# Approximate values from a learned model

crystal; symmetry; method; Young's modulus [GPa]
Ta4AuYO2; P-6m2, no. 187; ML-r2SCAN; 228